Estimates for ideal, clean interfaces

Task: estimate the ML-r2SCAN+rVV10 result for P63/mmc Ho(10-10) on Fm-3m TaN(100).
Answer: work of separation 2.8 J/m²

Q: What does ML-r2SCAN+rVV10 give for a tetragonal FePd(101)/oP₁₀-CrB₄(100) junction?
A: The work of separation is 4.1 J/m².

Q: What does ML-r2SCAN+rVV10 give for Fd-3m Si(111) on Cccm SrGa2Te4(110)?
A: The work of separation is 1.6 J/m².

Q: What does ML-r2SCAN+rVV10 give for a tetragonal BaZrN₂(001)/B1 CdO(100) junction?
A: The work of separation is 1 J/m².

Q: What does ML-r2SCAN+rVV10 give for R-3m PdCoO2(01-12) on Pm-3m LaZn(110)?
A: The work of separation is 2.9 J/m².

Task: estimate the ML-r2SCAN+rVV10 result for a cubic Ir(110)/orthorhombic SiSe₂(100) junction (remark: this method failed a lab check: work of separation).
Answer: work of separation 1.9 J/m²

Q: What does ML-r2SCAN+rVV10 give for P63/mmc Lu(0001) on P63/mmc NbSe2(0001)?
A: The work of separation is 3.7 J/m².

Task: estimate the ML-r2SCAN+rVV10 result for P6/mmm SrPd5(10-10) on R-3m MgB9N(10-11) (remark: this method failed a lab check: work of separation).
Answer: work of separation 3.5 J/m²

Q: What does ML-r2SCAN+rVV10 give for an Au(001) coating on V-terminated V₃Si(001) (A15 structure) (remark: this method has passed no lab check, and failed one on pairs that react)?
A: The work of separation is 3.6 J/m².

Task: estimate the ML-r2SCAN+rVV10 result for a cubic ZrB₁₂(110)/wolframite-type InNbO₄(010) junction (remark: this method failed a lab check: work of separation).
Answer: work of separation 2.3 J/m²

Q: What does ML-r2SCAN+rVV10 give for a hexagonal Ta₂AlC(0001)/hexagonal Ti(0001) junction?
A: The work of separation is 5.2 J/m².

Task: estimate the ML-r2SCAN+rVV10 result for an orthorhombic CrB(021)/NaCl-type KH(110) junction (remark: this method failed a lab check: work of separation).
Answer: work of separation 1.1 J/m²

Task: estimate the ML-r2SCAN+rVV10 result for P63/mmc Lu(0001) on Fm-3m Cs2GeF6(110) (remark: this method failed a lab check: work of separation).
Answer: work of separation 0.8 J/m²

Q: What does ML-r2SCAN+rVV10 give for Pm-3m TaIr3(111) on Pbcm PbO(100) (remark: this method failed a lab check: work of separation)?
A: The work of separation is 1.1 J/m².

Task: estimate the ML-r2SCAN+rVV10 result for a tetragonal MoSi₂(001)/orthorhombic CaTi₂O₄(021) junction.
Answer: work of separation 3.1 J/m²

Task: estimate the ML-r2SCAN+rVV10 result for a face-centered cubic Pd(111)/cubic Cu₃Au(111) junction.
Answer: work of separation 3.8 J/m²

Q: What does ML-r2SCAN+rVV10 give for a cubic Pd₃Sn(111)/hexagonal La₁₀Si₈O₃(10-10) junction?
A: The work of separation is 2.5 J/m².

Task: estimate the ML-r2SCAN+rVV10 result for a tetragonal TiGa₃(101)/cubic YB₁₂(111) junction.
Answer: work of separation 4 J/m²

Q: What does ML-r2SCAN+rVV10 give for a spinel ZnCr₂O₄(100)/NaCl-type KH(100) junction?
A: The work of separation is 1.4 J/m².

Task: estimate the ML-r2SCAN+rVV10 result for a hexagonal Ti₃Se₄(10-10)/cubic Ge(110) junction (remark: this method failed a lab check: work of separation).
Answer: work of separation 1.4 J/m²

Q: What does ML-r2SCAN+rVV10 give for a rhombohedral PdCoO₂(0001)/orthorhombic Pd₃S(111) junction?
A: The work of separation is 3.3 J/m².

Q: What does ML-r2SCAN+rVV10 give for a cubic ZnSe(110)/rhombohedral CaPtF₆(01-12) junction?
A: The work of separation is 0.5 J/m².

Q: What does ML-r2SCAN+rVV10 give for Pnma NiGe(101) on Cmcm YGe(010)?
A: The work of separation is 2.6 J/m².

Q: What does ML-r2SCAN+rVV10 give for Cd(0001) on Sc-ended ScB2(11−21) (aluminium diboride structure) (remark: this method has passed no lab check, and failed one on pairs that react)?
A: The work of separation is 1.6 J/m².

Task: estimate the ML-r2SCAN+rVV10 result for CuPd(110) on Pt-ended PtCoO2(0001) (delafossite structure) (remark: this method has passed no lab check, and failed one on pairs that react).
Answer: work of separation 4.9 J/m²

Task: estimate the ML-r2SCAN+rVV10 result for a tetragonal Mo₅Si₃(101)/orthorhombic TlF(100) junction (remark: this method failed a lab check: work of separation).
Answer: work of separation 0.9 J/m²

Task: estimate the ML-r2SCAN+rVV10 result for a CsCl-type YAg(100)/trigonal GaPO₄(10-10) junction (remark: this method failed a lab check: work of separation).
Answer: work of separation 2.6 J/m²

Q: What does ML-r2SCAN+rVV10 give for a MgCu2-type ScNi₂(100)/face-centered cubic Au(100) junction?
A: The work of separation is 3.4 J/m².

Q: What does ML-r2SCAN+rVV10 give for a trigonal BaMg₂Bi₂(10-11)/orthorhombic CuSbS₂(001) junction?
A: The work of separation is 0.6 J/m².

Task: estimate the ML-r2SCAN+rVV10 result for a Na(110) coating on ZrO2-terminated BaZrO₃(001) (cubic perovskite structure) (remark: this method failed a lab check: a work of adhesion's change between two substrates).
Answer: work of separation 0.7 J/m²

Task: estimate the ML-r2SCAN+rVV10 result for an Os(0001) coating on Ta-terminated Ta₂AlC(0001) (211 MAX structure) (remark: this method has passed no lab check, and failed one on pairs that react).
Answer: work of separation 6.1 J/m²

Task: estimate the ML-r2SCAN+rVV10 result for R-3m RbYS2(11-20) on P63/m AcCl3(10-10).
Answer: work of separation 0.5 J/m²